Estimates, from a fitted model

For each compound: ML-estimated bulk modulus [GPa]; ML-estimated melting point [K]; ML-estimated microhardness [GPa]; ML-estimated thermal expansion coefficient α [10⁻⁶/K]
Mg2.2Fe0.8O4: 140 1710 9.8 10.2
Ag$_{14}$Rb$_2$S$_9$Sr: 47 1159 0.80 23.4
CaCr$_7$O$_{12}$: 220 2182 19.0 8.2
InNZr$_2$: 160 2157 3.28 8.8
Fe$_2$P$_{12}$W: 150 1471 11.1 8.1
AlWFe: 220 1798 9.6 9.0
Au$_{0.6}$Ru$_{0.4}$ (P6$_3$/mmc): 200 1479 1.96 10.8
Si0.9Ge0.1O2: 45 1374 10.6 11.7
Rb0.42Li1.58MgC2O6: 61 994 3.63 20.2
AlSe (R3m): 31 1382 2.01 10.0
OPt$_3$: 230 1408 3.85 7.9
C$_2$Si$_{13}$: 110 1516 11.9 3.2
FeH$_6$Ni$_2$: 130 849 4.08 17.3
Ti$_{1.8}$H$_{0.2}$AlC$_{0.408}$N$_{0.392}$: 140 2083 4.54 8.5
BaF$_3$K: 40 1324 0.71 24.6
CaCl7CsZn2: 17 745 0.98 24.3
IrPt0.2Al0.8 (Fm-3m): 270 2218 8.4 9.1
Li$_4$O$_6$: 51 787 2.63 30.2
CMo: 350 2913 23.0 4.9
SmMn$_{0.3}$Ga$_{0.7}$O$_3$: 180 1860 10.2 9.0
As$_{0.37}$Ti$_{0.63}$O$_2$: 110 1475 6.8 9.2
Ga$_3$Ge$_2$Tb$_3$Ti: 80 1715 4.30 13.1
Ho5Ru2Se12 (C2/m): 72 1631 3.18 11.8
Bi$_4$Gd$_6$O$_{21}$Ti$_3$: 130 1795 6.4 9.2